(01-1) La2BaB4O10 surface (P-1, #2), from the bulk band edges | ML-r²SCAN | IP: 6.18 eV